Predictions of a model fitted to DFT for materials that may not exist (not first-principles results):

PtS2 monolayer/Ru(10-10) by ML-r²SCAN+rVV10 with HSE06 band edges (remark: this method failed a lab check) → n-type Schottky barrier 1.6 eV
WSe2 monolayer/Cu3Au(111) by ML-r²SCAN+rVV10 with HSE06 band edges (remark: this method failed a lab check) → n-type Schottky barrier 0.7 eV
monolayer h-BN on Cd(0001) by ML-r²SCAN+rVV10 with HSE06 band edges (remark: this method failed a lab check) → n-type Schottky barrier 2.4 eV
PtSe2 monolayer/IrTe2 by ML-r²SCAN+rVV10 with HSE06 band edges (remark: this method failed a lab check) → n-type Schottky barrier 0.8 eV
Bi2Se3 monolayer/Sb(01-12) by ML-r²SCAN+rVV10 with HSE06 band edges (remark: this method failed a lab check) → n-type Schottky barrier -0.7 eV
GaTe monolayer/Rh(100) by ML-r²SCAN+rVV10 with HSE06 band edges (remark: this method failed a lab check) → n-type Schottky barrier 0.9 eV
BiOI monolayer/ZrC(100) by ML-r²SCAN+rVV10 with HSE06 band edges (remark: this method failed a lab check) → n-type Schottky barrier -0.5 eV
PdSe2 monolayer/Sb(01-12) by ML-r²SCAN+rVV10 with HSE06 band edges (remark: this method failed a lab check) → n-type Schottky barrier 0.7 eV